Machine-learning estimates, not calculations

crystal	functional	remark	result
film of Cmce CoGe2(111) on P63/mmc PtSb(10-10)	estimated r²SCAN+rVV10	-	separation work 1.43 J m-2
Pnma PtGe(101) on Pm-3m VRh3(110)	estimated r²SCAN+rVV10	-	separation work 3.86 J m-2
film of Pm-3m Na3OCl(110) on C2/c LiTa3O8(110)	estimated r²SCAN+rVV10	-	separation work 0.63 J m-2
Fm-3m TaC(100) on P4/mmm MnPt(001)	estimated r²SCAN+rVV10	-	separation work 2.9 J m-2
film of P3121 Se(10-10) on P-3m1 CaCd2P2(10-11)	estimated r²SCAN+rVV10	-	separation work 0.46 J m-2
Fm-3m Ni(100) on I-42m Ag2BaGeS4(110)	estimated r²SCAN+rVV10	this method failed a lab check: work of separation	separation work 1.83 J m-2
film of P-3m1 Sc2C(0001) on P63/mmc V2GaC(10-10)	estimated r²SCAN+rVV10	-	separation work 2.23 J m-2
film of I4/mcm Ir3Si(101) on P63/mmc Zr2N2S(0001)	estimated r²SCAN+rVV10	this method failed a lab check: work of separation	separation work 2.41 J m-2
film of I4/mcm Fe2B(101) on P-3m1 Ta2C(10-10)	estimated r²SCAN+rVV10	-	separation work 5.43 J m-2
film of P-3m1 Sc2C(01-11) on R-3m Bi(0001)	estimated r²SCAN+rVV10	-	separation work 0.94 J m-2
P6/mmm ZrB2(10-11) on P63/mmc Na3P(10-10)	estimated r²SCAN+rVV10	this method failed a lab check: work of separation	separation work 1.25 J m-2
film of Pnma Co2Si(001) on P21/c As2Se3(010)	estimated r²SCAN+rVV10	this method failed a lab check: work of separation	separation work 1.78 J m-2
film of P-3m1 SrZn2P2(10-11) on R-3m NaInSe2(10-14)	estimated r²SCAN+rVV10	-	separation work 0.69 J m-2
film of P42/mnm MgF2(100) on P63/mmc SrAgP(0001)	estimated r²SCAN+rVV10	-	separation work 0.64 J m-2
film of I4/mmm TiAl3(101) on P63/mmc Mg(0001)	estimated r²SCAN+rVV10	-	separation work 1.96 J m-2
Zn(0001)/Al2SiO5(101) interface	estimated r²SCAN+rVV10	this method failed a lab check: a work of adhesion's change between two substrates	ideal work of separation (W_sep) 0.34 J m-2
film of F-43m ScAuSn(110) on I-42m Cu2CdGeTe4(001)	estimated r²SCAN+rVV10	-	separation work 1.33 J m-2
film of P63/mmc Pm(0001) on Pm-3m CoAl(110)	estimated r²SCAN+rVV10	-	separation work 3.2 J m-2
film of P63/mcm Ti5Si3(0001) on P-3m1 SrMg2N2(0001)	estimated r²SCAN+rVV10	this method failed a lab check: work of separation	separation work 2.35 J m-2
Pm-3m PrCd(110) on F-43m HfPdSn(110)	estimated r²SCAN+rVV10	this method failed a lab check: work of separation	separation work 2.39 J m-2
Pm-3m LuMg(110) on Fm-3m TaN(100)	estimated r²SCAN+rVV10	-	separation work 2.87 J m-2
Al(111)/Mo-terminated Mo3Si(110) interface	estimated r²SCAN+rVV10	this method has passed no lab check, and failed one on pairs that react	ideal work of separation (W_sep) 4.25 J m-2
film of P21/c MoO2(10-1) on Pnma SrCaGe(001)	estimated r²SCAN+rVV10	this method failed a lab check: work of separation	separation work 1.58 J m-2
P63/mmc Ti2AlC(0001) on R-3m Bi2Te2Se(0001)	estimated r²SCAN+rVV10	this method failed a lab check: work of separation	separation work 2.4 J m-2
P213 RhSi(111) on R-3m AgScO2(0001)	estimated r²SCAN+rVV10	this method failed a lab check: work of separation	separation work 2.71 J m-2
film of P63/mmc MnBi(10-10) on Fm-3m Pt(100)	estimated r²SCAN+rVV10	-	separation work 3.48 J m-2
Sb(0001)/graphite-structured C(0001) interface	estimated r²SCAN+rVV10	this method failed its lab check	ideal work of separation (W_sep) 0.25 J m-2
film of Fm-3m BaO(100) on R-3 La4Ti3O12(01-12)	estimated r²SCAN+rVV10	-	separation work 0.99 J m-2
film of Cmcm ScGe(010) on C2/m As2Te3(001)	estimated r²SCAN+rVV10	this method failed a lab check: work of separation	separation work 1.51 J m-2
CuZn(110)/ReB2(10−10) interface	estimated r²SCAN+rVV10	this method has passed no lab check, and failed one on pairs that react	ideal work of separation (W_sep) 3.82 J m-2
film of R32 Ni3S2(10-11) on F-43m SiC(110)	estimated r²SCAN+rVV10	this method failed a lab check: work of separation	separation work 1.79 J m-2
film of P4/nmm TaMoN(001) on P2/c ZnWO4(010)	estimated r²SCAN+rVV10	this method failed a lab check: work of separation	separation work 1.13 J m-2